Values estimated by a neural network for known or invented materials (not calculations).

ML-r2SCAN+D3 run on As0.57Se0.43 glass (remark: a learned potential made the glass) finished: ΔE_f = 0.03 eV atom⁻¹
ML-r2SCAN+rVV10 with HSE06 band edges run on GaSb (110) [F-43m]/Cs2O (0001) [R-3m] heterojunction, coincidence cell 2 finished: valence band offset of GaSb with respect to Cs2O = 0.09 eV